Calculated results with some random noise added

1. bixbyite In2O3, single H interstitial with a vacancy on the In sublattice as its nearest neighbour: approximate HSE06 (remark: the host may rearrange around v_In–H_i(+1)) complex binding energy, v_In(0) + H_i(+1) → v_In–H_i(+1) 1.67 eV
2. monoclinic HfO2, strontium at a hafnium site beside a Sc_Hf substitution: approximate HSE06 complex binding energy for total charge -3 -0.16 eV
3. hexagonal La2O3 (P-3m1), complex of germanium substituting for lanthanum and a vacant lanthanum site: approximate HSE06 (remark: the host may rearrange around Ge_La–v_La(0); Ge_La–v_La can rearrange into a lower defect; the host may rearrange around v_La(-1)) complex binding energy, Ge_La(+1) + v_La(-1) → Ge_La–v_La(0) 0.74 eV
4. monoclinic Ga2O3, Ca on Ga's site next to Mg on Ga's site: approximate HSE06 binding energy (positive if they attract) (Ca_Ga(-1) + Mg_Ga(-1) → Ca_Ga–Mg_Ga(-2)) -0.58 eV
5. alpha-quartz SiO2 (P3221), S on O's site next to a vacancy of O: approximate HSE06 binding energy (positive if they attract) (Fermi level at mid-gap) 0.58 eV
6. 4H-SiC (P63mc), scandium on the silicon site beside magnesium replacing a silicon atom: approximate HSE06 binding energy (positive if they attract) (Mg_Si(0) + Sc_Si(-1) → Mg_Si–Sc_Si(-1)) 0.13 eV
7. α-GaN, complex of a Fe_Ga substitution and a Li_Ga substitution: approximate HSE06 binding energy at E_F = the valence band's top 0.34 eV
8. wurtzite AlN (P63mc), Mg occupying one Al site as a nearest neighbour of a single Zr atom replacing Al: approximate HSE06 defect-pair binding energy for Mg_Al(0) + Zr_Al(+1) → Mg_Al–Zr_Al(+1) 0.14 eV
9. rutile TiO2 (P42/mnm), gallium substituting for titanium paired with magnesium replacing a titanium atom: approximate HSE06 (remark: sensitive to the host's soft mode; Ga_Ti–Mg_Ti(0) may not be converged) neutral-state association energy 0.42 eV
10. diamond cubic Si, In_Si-O_i pair: approximate HSE06 binding energy for E_F pinned at the valence band's top 0.19 eV
11. sapphire (Al2O3), nearest-neighbour configuration of the Ga_Al substitutional defect and C on the Al sublattice: approximate HSE06 (remark: C_Al–Ga_Al(-5) can rearrange into a lower defect; C_Al–Ga_Al(-5) has rearranged away from the named sites; the host may rearrange around C_Al–Ga_Al(-5); some electrons of C_Al–Ga_Al(-5) may be the host's own; C_Al–Ga_Al(-5) may not be converged; the host may rearrange around C_Al(-3); some electrons of Ga_Al(-2) may be the host's own) energy gain upon C_Al(-3) + Ga_Al(-2) → C_Al–Ga_Al(-5) 1.34 eV
12. β-Si3N4, 1NN complex of a vacant N site with B on the Si sublattice: approximate HSE06 (remark: B_Si–v_N(-2) has rearranged away from the named sites) binding energy for B_Si(-1) + v_N(-1) → B_Si–v_N(-2) -0.72 eV
13. monoclinic ZrO2, Cl on O's site next to Mg on Zr's site: approximate HSE06 (remark: the host may rearrange around Cl_O–Mg_Zr(+1)) fixed-charge binding energy (q = +1) 1.71 eV
14. hafnon, HfSiO4, Y in place of one Hf atom beside Ti substituting for Hf: approximate HSE06 binding energy (attraction positive) for Ti_Hf(-2) + Y_Hf(-1) → Ti_Hf–Y_Hf(-3) -0.2 eV
15. diamond-cubic Ge, Ge vacancy paired with a F_i interstitial: approximate HSE06 binding energy (positive if they attract) (v_Ge(-1) + F_i(+1) → v_Ge–F_i(0)) 1.5 eV